Ti6NiSn2As4 (R3m) was studied in ML-r2SCAN meta-GGA, where its bulk over shear modulus equals 1.92.